* RbBa(BH4)3 in P2_12_12, orthorhombic: ML-DFT (r2SCAN) estimated band gap Eg 6.4 eV
* strontium zinc chloride (Sr2ZnCl6) in I-4, tetragonal: ML-r²SCAN+rVV10 estimated band gap Eg 5.3 eV
* lithium tantalum telluride (LiTa3Te6) in P-31m, trigonal: ML-optB86b-vdW estimated band gap Eg 0.0 eV
* calcium rhodium germanide (CaRhGe3) in Cmmm, orthorhombic: ML-DFT (r2SCAN) estimated band gap Eg 0.0 eV
* lanthanum copper telluride (LaCu3Te3) in R-3, rhombohedral: ML-r²SCAN+rVV10 estimated band gap Eg 0.9 eV
* K2TlSbI6 in R3, rhombohedral: ML-r²SCAN+rVV10 estimated band gap Eg 1.8 eV
* intermetallic BaPdAl4 in Cmcm, orthorhombic: ML-DFT (r2SCAN) estimated band gap Eg 0.0 eV
* Fe4P2OsO12 in P6_3mc, hexagonal: ML-DFT (r2SCAN) estimated band gap Eg 0.3 eV
* Zr9ZnIn9Ge2Sb3 in R3, rhombohedral: ML-r²SCAN+rVV10 estimated band gap Eg 0.0 eV
* intermetallic La3Zn6Pd2Au3 in P-4m2, tetragonal: ML-DFT (r2SCAN) estimated band gap Eg 0.0 eV
* HgBS in R-3m, rhombohedral: ML-r²SCAN+rVV10 estimated band gap Eg 0.0 eV
* barium iron calcium oxide (Ba6FeCa3O14) in Pmmn, orthorhombic: ML-r²SCAN+U estimated band gap Eg 0.1 eV